Estimates, from a fitted model

Summary
TiK4O4 (P4_2/n)
ML-estimated lattice constant c: 6.37 Å
As a reference point, Mn0.0085Fe0.1615ZrSe2 (P-3m1) has an ML-estimated lattice constant c of 6.33 Å.